Surrogate-model predictions

HfSiO4 in I41/amd, Sb on the Si sublattice and Y at a site normally held by Hf side by side
functional: ML-HSE06
binding energy (positive if they attract) (Sb_Si(+1) + Y_Hf(0) → Sb_Si–Y_Hf(+1)): 0.11 eV

litharge-type SnO, Be_Sn-F_O pair
functional: ML-estimated HSE06
equilibrium binding energy at the valence band's top: 0.3 eV

4H-SiC, As_C-Zn_Si pair
functional: ML-predicted HSE06
binding energy when E_F lies at mid-gap: 1.35 eV

rhombohedral LaAlO3 in R-3c, Ta-on-La substitution immediately neighbouring N occupying one O site
functional: surrogate HSE06
remark: shallow levels aren't counted
energy of the +2/+1 transition below the conduction band bottom: 3.91 eV

α-quartz GeO2 in P3121, single H interstitial in the first coordination shell of interstitial Cu
functional: ML-estimated HSE06
energy gain upon Cu_i(-1) + H_i(+1) → Cu_i–H_i(0): 2.08 eV

wurtzite ZnO, 1NN complex of one In atom in place of a host Zn atom with the Cl_O substitutional defect
functional: ML-HSE06
binding energy with pair and constituents neutral: -0.79 eV

ferroelectric orthorhombic hafnium(IV) oxide, pair made of a Sr substitutional on Hf and a vanadium interstitial
functional: surrogate HSE06
binding energy (positive if they attract) (Sr_Hf(-2) + vanadium_i(0) → Sr_Hf–vanadium_i(-2)): 0.46 eV

monoclinic ZrO2, first-neighbour pair formed by substitutional Se on the O site and the Cl-on-O substitution
functional: estimated HSE06
binding energy (positive if they attract) (Cl_O(-1) + Se_O(0) → Cl_O–Se_O(-1)): 0.56 eV

Hf0.5Zr0.5O2 in hafnia's polar orthorhombic form, with Hf and Zr in alternate (001) planes, carbon replacing an oxygen atom paired with calcium at a hafnium site
functional: surrogate HSE06
remark: shallow levels aren't counted
(+2/0) level measured from the valence band maximum: 3.25 eV

wurtzite AlN in P63mc, Mn_i interstitial beside interstitial Mn
functional: surrogate HSE06
defect-pair binding energy for Mn_i(+1) + Mn_i(+1) → Mn_i–Mn_i(+2): 0.72 eV

zircon, ZrSiO4, C_i interstitial beside Mg substituting for Zr
functional: ML-estimated HSE06
remark: shallow levels aren't counted
transition level above valence band (0/-1): 3.89 eV

θ-Al2O3, Nb in interstitial configuration carrying total charge +5
functional: surrogate HSE06
long-range migration barrier: 2.08 eV

ZB InP, Cl substituting for P next to a Fe interstitial
functional: surrogate HSE06
remark: shallow levels aren't counted
transition level for +2/+1 relative to the VBM: 0.99 eV

anatase TiO2, O at an interstitial site next to Te substituting for O
functional: estimated HSE06
energy lowering upon pairing, Te_O(0) + O_i(0) → Te_O–O_i(0): 0.52 eV

β-Ga2O3 in C2/m, 1NN complex of I on the O sublattice with the Y_Ga substitutional defect
functional: ML-estimated HSE06
binding energy with pair and constituents neutral: -0.03 eV

diamond-cubic Ge, Sb_Ge-Na_i pair
functional: surrogate HSE06
pair binding energy (Sb_Ge(+1) + Na_i(+1) → Sb_Ge–Na_i(+2)): -0.29 eV

diamond cubic silicon, carbon interstitial paired with the vanadium interstitial
functional: surrogate HSE06 hybrid DFT
binding energy E_b for neutral pair from neutral constituents (positive = bound): 2.29 eV

β-Si3N4, Zr on Si's site next to interstitial H
functional: ML-HSE06
remark: shallow levels aren't counted
-1/-2 charge-state transition energy above the VBM: 5.16 eV

α-quartz SiO2, V_O-Cu_i pair
functional: estimated HSE06
remark: shallow levels aren't counted
(+3/+1) level measured from the valence band maximum: 1.3 eV

In0.5Ga0.5As, with In and Ga in alternate (001) planes (the real alloy is mostly random), Hf occupying one Ga site adjacent to one Lu atom in place of a host Ga atom
functional: estimated HSE06
binding energy (positive if they attract) (Fermi level at mid-gap): 0.03 eV

hexagonal GaN, nearest-neighbour pair of interstitial Cu and B at a site normally held by Ga
functional: ML-HSE06
pair binding energy (B_Ga(0) + Cu_i(-1) → B_Ga–Cu_i(-1)): 1.18 eV

rock-salt MgO, interstitial C next to interstitial Co
functional: estimated HSE06
neutral-state association energy: 2.27 eV

zinc-blende CdTe, nearest-neighbor pair of lanthanum on the cadmium site and hafnium replacing a cadmium atom
functional: ML-predicted HSE06
binding energy of the +1 complex: 0.11 eV

zinc-blende GaAs, F occupying one As site in the first coordination shell of the As monovacancy
functional: estimated HSE06
remark: shallow levels aren't counted
+1/0 thermodynamic level (from VBM): 0.88 eV